ML estimates for real and hypothetical materials.

amorphous In49Sb26Bi25 oxide was studied in ML-r2SCAN+rVV10 (remark: a learned potential made the glass), where its density equals 7.10 g/cm³.
amorphous Ge18Sn35Se33Te14 was studied in ML-r2SCAN+rVV10 (remark: a learned potential made the glass), where its density equals 5.48 g/cm³.
Within ML-r2SCAN+rVV10, amorphous (Ga2O3)0.41(BaO)0.418(Al2O3)0.082(SiO2)0.09 (remark: a learned potential made the glass) is found to have a density of 4.75 g/cm³.
amorphous (ZrO2)0.69(SrO)0.18(HfO2)0.13 was studied in ML-r2SCAN+rVV10 (remark: a learned potential made the glass), where its density equals 5.75 g/cm³.
Within ML-DFT-r2SCAN, amorphous Fe76B7Ga8Zr9 (remark: a learned potential made the glass) is found to have a density of 7.45 g/cm³.
Within ML-r2SCAN+rVV10, amorphous Al72B20Au8 oxide (remark: a learned potential made the glass) is found to have a density of 3.51 g/cm³.
amorphous Si11Sb3Se86 was studied in ML-r2SCAN+rVV10 (remark: a learned potential made the glass), where its density equals 4.00 g/cm³.
Within ML-DFT-r2SCAN, amorphous Fe66Ni19P15 (remark: a learned potential made the glass) is found to have a density of 7.48 g/cm³.
amorphous Zn63W27Ge10 oxide was studied in ML-r2SCAN+rVV10 (remark: a learned potential made the glass), where its density equals 5.85 g/cm³.
77Al2O3·23WO3 glass was studied in ML-r2SCAN+rVV10 (remark: a learned potential made the glass), where its density equals 4.00 g/cm³.
amorphous Ga59Hf24Si17 oxynitride with 50% N was studied in ML-r2SCAN+rVV10 (remark: a learned potential made the glass), where its density equals 6.21 g/cm³.
amorphous Ge23As22Te50Se5 was studied in ML-r2SCAN+rVV10 (remark: a learned potential made the glass), where its density equals 5.21 g/cm³.
amorphous Co76Al24 oxide was studied in ML-r2SCAN+rVV10 (remark: a learned potential made the glass), where its density equals 4.96 g/cm³.
amorphous Lu37Ti35Hf28 oxide was studied in ML-r2SCAN+rVV10 (remark: a learned potential made the glass), where its density equals 7.59 g/cm³.
Within ML-r2SCAN+rVV10, amorphous (MgO)0.701(Ga2O3)0.149(ZnO)0.149 (remark: a learned potential made the glass) is found to have a density of 3.97 g/cm³.
amorphous Mo36Hf31Ni27Sr6 oxide was studied in ML-r2SCAN+rVV10 (remark: a learned potential made the glass), where its density equals 6.49 g/cm³.
Within ML-r2SCAN+rVV10, amorphous (ZnO)0.575(SnO2)0.276(Ga2O3)0.08(Al2O3)0.069 (remark: a learned potential made the glass) is found to have a density of 5.59 g/cm³.
Within ML-r2SCAN+rVV10, melt-quenched amorphous Al–Si–O–N (27.9 at.% Al, 10.9 at.% Si, 56.3 at.% O and 4.9 at.% N) (remark: a learned potential made the glass) is found to have a density of 2.95 g/cm³.
Within ML-r2SCAN+rVV10, amorphous As4Te62Se34 (remark: a learned potential made the glass) is found to have a density of 5.32 g/cm³.
amorphous (BaO)0.63(B2O3)0.281(La2O3)0.089 was studied in ML-r2SCAN+rVV10 (remark: a learned potential made the glass), where its density equals 4.77 g/cm³.
amorphous (P2O5)0.42(Ta2O5)0.32(Sc2O3)0.26 was studied in ML-r2SCAN+rVV10 (remark: a learned potential made the glass), where its density equals 4.55 g/cm³.
amorphous Zr39Hf37Fe24 oxide was studied in ML-r2SCAN+rVV10 (remark: a learned potential made the glass), where its density equals 7.02 g/cm³.
Within ML-r2SCAN+rVV10, 82TiO2·18ZrO2 glass (remark: a learned potential made the glass) is found to have a density of 4.25 g/cm³.
amorphous Si54La32Zr14 oxide was studied in ML-r2SCAN+rVV10 (remark: a learned potential made the glass), where its density equals 4.24 g/cm³.
Within ML-r2SCAN+rVV10, amorphous Si50Al27Mg17B6 oxide (remark: a learned potential made the glass) is found to have a density of 2.56 g/cm³.
Within ML-r2SCAN+rVV10, amorphous Hf25Ge25Se28S22 (remark: a learned potential made the glass) is found to have a density of 6.75 g/cm³.
amorphous (ZrO2)0.55(HfO2)0.4(SiO2)0.05 was studied in ML-r2SCAN+rVV10 (remark: a learned potential made the glass), where its density equals 6.95 g/cm³.
amorphous Ge11As19S70 was studied in ML-r2SCAN+rVV10 (remark: a learned potential made the glass), where its density equals 2.72 g/cm³.
amorphous Al78Zr13Hf9 oxynitride with 37% N was studied in ML-r2SCAN+rVV10 (remark: a learned potential made the glass), where its density equals 4.30 g/cm³.
Within ML-r2SCAN+rVV10, amorphous Sb42As5Se33Te20 (remark: a learned potential made the glass) is found to have a density of 5.51 g/cm³.
amorphous Al22As27Sb29Se22 was studied in ML-r2SCAN+rVV10 (remark: a learned potential made the glass), where its density equals 4.88 g/cm³.
Within ML-r2SCAN+rVV10, 65.6ZrO2-20.4HfO2-7.5Y2O3-6.5WO3 glass (mol%) (remark: a learned potential made the glass) is found to have a density of 6.35 g/cm³.